Calculated results with some random noise added

| compound | symmetry | case | method | result |
|---|---|---|---|---|
| zinc-blende GaAs | F-43m | nearest-neighbor pair of a Cu_Ga substitution and substitutional Be on the Ga sublattice | approximate HSE06 | binding energy for Be_Ga(-1) + Cu_Ga(-2) → Be_Ga–Cu_Ga(-3) -0.52 eV |
| hafnon, HfSiO4 | - | interstitial H next to interstitial H | approximate HSE06 | binding energy (positive if they attract) (Fermi level at the conduction band's bottom) -0.03 eV |
| 4H-SiC | - | extra C atom between lattice sites adjacent to an extra O atom between lattice sites | approximate HSE06 | energy released by the reaction C_i(0) + O_i(0) → C_i–O_i(0) 2.63 eV |
| α-GaN | - | Si_Ga-H_i complex | approximate HSE06 | charge-conserving binding energy for Si_Ga(+1) + H_i(+1) → Si_Ga–H_i(+2) -0.36 eV |